Surrogate-model predictions (not simulated directly).

ML-DD-r2SCANH run on K6Si2OS6 (P21/c) finished: estimated VBM–CBM gap = 5.88 eV
ML-r2SCAN+rVV10 with HSE06 band edges run on cubic CsBr(100)/orthorhombic InI(010) interface, lattice match 2 finished: valence band offset ΔEv (positive if lower in InI) = -2.24 eV
ML-r2SCAN run on ordered W0.5Mo0.5NiP2 (P-6m2), (10-11) slab finished: work function φ = 4.90 eV
ML-r2SCAN run on Sb3Se4 (I-43d) finished: Drude plasma frequency = 3.03 eV